Values estimated by a neural network:

- Pd<sub>3</sub>AgAu<sub>4</sub> (C2/m): ML-DFT (r2SCAN) D(E<sub>F</sub>) 0.33 per eV per atom